ML estimates (not first-principles results)

[ML-DFT-r2SCAN] rhombohedral Sr3Zr4PtSe2O17 in R3m, no. 160: shear elastic modulus = 46.3 GPa